Among its properties, Ag₀.₉Cs₀.₁Cl has an ML-estimated direct gap of 2.2 electron-volts.